Values estimated by a neural network.

Calculations on intermetallic Y2ScV (P2_1/m) with ML-r2SCAN meta-GGA yield a minimum plasma energy ħω_p of 1.21 eV.
Calculations on Y6Sc12Sb6P3Se7 (Amm2) with ML-r2SCAN+rVV10 yield a minimum plasma energy ħω_p of 1.66 eV.
Calculations on Tm4Co3Ge8 (Pmm2) with ML-r2SCAN meta-GGA yield a minimum plasma energy ħω_p of 1.65 eV.
Calculations on KZr4Cr23C3S39 (I4/mmm) with ML-r2SCAN meta-GGA yield a minimum plasma energy ħω_p of 0.25 eV.
Calculations on Tc3Ge8Pd3Ru9Rh (Cm) with ML-r2SCAN meta-GGA yield a minimum plasma energy ħω_p of 1.72 eV.
With ML-r2SCAN meta-GGA, we obtain for intermetallic TiTaNiMg (P4mm) a minimum plasma energy ħω_p of 2.67 eV.
Calculations on CrRhSbO6 (P-31c) with ML-r2SCAN+U yield a minimum plasma energy ħω_p of 1.06 eV.
Calculations on EuMg2AlGa2Si4N9 (P6_3mc) with ML-r2SCAN meta-GGA yield a minimum plasma energy ħω_p of 0.47 eV.
Calculations on NiRh3Al5O (P-4m2) with ML-r2SCAN meta-GGA yield a minimum plasma energy ħω_p of 3.15 eV.
Calculations on intermetallic Y4Zr8Zn3Ga9 (Cm) with ML-r2SCAN meta-GGA yield a minimum plasma energy ħω_p of 1.51 eV.
Calculations on Y12As2C2Se3S3N2 (C2) with ML-r2SCAN+rVV10 yield a minimum plasma energy ħω_p of 2.64 eV.
With ML-r2SCAN meta-GGA, we obtain for intermetallic ScSr2Cu2 (C2/m) a minimum plasma energy ħω_p of 1.84 eV.
Calculations on intermetallic ScZnGa2 (P4/mmm) with ML-r2SCAN meta-GGA yield a minimum plasma energy ħω_p of 5.79 eV.
Calculations on Ba2Ge3Si2 (I4/mmm) with ML-r2SCAN meta-GGA yield a minimum plasma energy ħω_p of 2.07 eV.
Calculations on Rh8Au2Ge (rhodium gold germanide) (C2/m) with ML-r2SCAN meta-GGA yield a minimum plasma energy ħω_p of 3.01 eV.
With ML-r2SCAN meta-GGA, we obtain for intermetallic La2ScIr9 (P4/mmm) a minimum plasma energy ħω_p of 3.86 eV.
Calculations on intermetallic CuMn3Pt12 (P4/mmm) with ML-r2SCAN meta-GGA yield a minimum plasma energy ħω_p of 4.74 eV.
Calculations on Ba2IrB10 (barium iridium boride) (Pbam) with ML-r2SCAN meta-GGA yield a minimum plasma energy ħω_p of 2.11 eV.
With ML-r2SCAN meta-GGA, we obtain for intermetallic Pd4InBi (C2/m) a minimum plasma energy ħω_p of 4.97 eV.
With ML-r2SCAN meta-GGA, we obtain for VCu3P2 (vanadium copper phosphide) (P2_1) a minimum plasma energy ħω_p of 1.45 eV.
With ML-r2SCAN meta-GGA, we obtain for Si21Sn16P3 (P1) a minimum plasma energy ħω_p of 0.88 eV.
With ML-r2SCAN meta-GGA, we obtain for Ti12V3Fe3As5C8 (P-4m2) a minimum plasma energy ħω_p of 1.20 eV.
Calculations on intermetallic Hf2CuRh (P4/mmm) with ML-r2SCAN meta-GGA yield a minimum plasma energy ħω_p of 4.03 eV.
With ML-r2SCAN meta-GGA, we obtain for intermetallic CoHf2 (Cmcm) a minimum plasma energy ħω_p of 2.15 eV.
With ML-r2SCAN meta-GGA, we obtain for Ce2Pt6Al (P-3m1) a minimum plasma energy ħω_p of 2.42 eV.
Calculations on La2Y6BiPt2S2 (P-62m) with ML-r2SCAN meta-GGA yield a minimum plasma energy ħω_p of 1.37 eV.
With ML-r2SCAN meta-GGA, we obtain for La6Al2In2Ga4Si (C2) a minimum plasma energy ħω_p of 1.74 eV.
With ML-r2SCAN meta-GGA, we obtain for BiRh2Te3 (bismuth rhodium telluride) (R-3m) a minimum plasma energy ħω_p of 2.61 eV.
Calculations on intermetallic NiAu2Sn6 (P-31m) with ML-r2SCAN meta-GGA yield a minimum plasma energy ħω_p of 4.84 eV.
With ML-r2SCAN meta-GGA, we obtain for NbNi (P4/mmm) a minimum plasma energy ħω_p of 6.11 eV.
Calculations on Pd4Ni4Ag (P-1) with ML-r2SCAN meta-GGA yield a minimum plasma energy ħω_p of 4.66 eV.
Calculations on Nb7Al9 (P4/mmm) with ML-r2SCAN meta-GGA yield a minimum plasma energy ħω_p of 3.05 eV.